ML estimates (not calculations).

## PbTi3O7 [Cc, #9]
ML-HSE06 results
static dielectric constant κ: 62

## Lu10Al6C [P-31m]
ML-r2SCAN results
remark: without LO-TO splitting
highest optical phonon frequency at Γ: 438 1/cm